None of the values below was calculated or measured; each is a machine-learned estimate of what the named method would yield. Some random noise has been added.

Modelling an extra Mo atom between lattice sites attached to a dopant-vacancy complex of composition C3V in Ge (remark: all defects neutral) with ML-estimated HSE06, one finds that the incremental interstitial binding energy is 4.5 eV.
For As substituting for Ge adjacent to an extra Ni atom between lattice sites in SiGe, ordered as zinc blende (the real alloy is random), we find the ML-estimated HSE06 neutral-pair binding energy to be about 0.7 eV.
The table lists the ML-estimated HSE06 trapping energy (energy released when the neutral cluster binds one more neutral interstitial) for a complex of one vacancy and four N on adjoining lattice sites in germanium after capturing a single Pt interstitial as 1.0 eV.
Result for a complex of Ta at an interstitial site and Mo substituting for Ge at nearest-neighbour separation in Ge (Fd-3m), ML-estimated HSE06 level, binding energy (energy released when two neutral defects form a neutral pair): 2.38 eV.
Method: ML-estimated HSE06; property: association energy (energy released on pairing, with all species neutral); structure: germanium containing Ti occupying one Ge site and interstitial Li as nearest neighbours; value: about 0.8 eV.
